# Properties predicted by machine learning for known or invented materials (not first-principles results)

According to ML-r²SCAN+rVV10, Co(0001)/Sc-ended ScB2(11−21) (remark: this method failed a lab check) has an ideal work of separation of 2.85 J/m^2.